An Ag_i center in cadmium zinc oxide Cd5ZnO6 [C2/m, #12] was studied in an ML model of the study of a defect (r2SCAN, against HSE06's band edges) (remark: further charges may be stable), where its defect's formation energy in mid-gap, under the growth that favours it equals 2.19 eV.

Within ML-r2SCAN with HSE06 band edges, a H_i center in barium orthosilicate [P21/c, #14] (growth conditions most conducive to defect formation) (remark: further charges may be stable) is found to have a formation energy with Fermi level in mid gap of 1.20 eV.

Within ML-r2SCAN with HSE06 band edges, a Mn_Sb center in Na3O3Sb [I-43m, #217] (growth conditions most conducive to defect formation) (remark: further charges may be stable) is found to have a formation energy with Fermi level in mid gap of 1.12 eV.

Within ML-r2SCAN with HSE06 band edges, S on P's site in Sr3(PO4)2 [P21/c] (in the growth that favours it most) (remark: further charges may be stable) is found to have a formation energy with Fermi level in mid gap of 1.04 eV.

A Pb_La center in lanthanum yttrium lead oxide La2Y2Pb3O12 [R-3, #148] (growth conditions most conducive to defect formation) was studied in ML-r2SCAN with HSE06 band edges (remark: further charges may be stable), where its formation energy with Fermi level in mid gap equals 0.82 eV.

Within an ML model of the study of a defect (r2SCAN, against HSE06's band edges), a N_i center in magnesium silicide [Fm-3m, #225] (remark: further charges may be stable) is found to have a defect's formation energy in mid-gap, under the growth that favours it of 2.40 eV.

A Br_Se center in zinc beryllium selenide ZnBe3Se4 [Pmn21, #31] was studied in an ML model of the study of a defect (r2SCAN, against HSE06's band edges, with one trapped carrier's self-interaction removed) (remark: further charges may be stable), where its defect's formation energy in mid-gap, under the growth that favours it equals 1.03 eV.

Within ML-r2SCAN with HSE06 band edges, a Se_Cu center in copper magnesium selenide Cu2MgSe2 [Pnnm, #58] (growth conditions most conducive to defect formation) (remark: further charges may be stable) is found to have a formation energy with Fermi level in mid gap of 1.70 eV.

Within ML-r2SCAN with HSE06 band edges, a Ni_Sn center in Ba-Sn compound Ba2Sn [Pnma, #62] (growth conditions most conducive to defect formation) (remark: further charges may be stable) is found to have a formation energy with Fermi level in mid gap of 1.29 eV.

Within ML-r2SCAN with HSE06 band edges, a Lu_i center in Lu2S2Te [R-3m, #166] (growth conditions most conducive to defect formation) (remark: further charges may be stable) is found to have a formation energy with Fermi level in mid gap of 0.68 eV.

A Ti_Al center in AlN3SiZn [Cc, #9] (growth conditions most conducive to defect formation) was studied in ML-r2SCAN with HSE06 band edges (remark: further charges may be stable), where its formation energy with Fermi level in mid gap equals 1.33 eV.

Within an ML model of the study of a defect (r2SCAN, against HSE06's band edges), a Li_i center in barium strontium oxide BaSrO2 [R-3m, #166] (remark: further charges may be stable) is found to have a defect's formation energy in mid-gap, under the growth that favours it of -0.26 eV.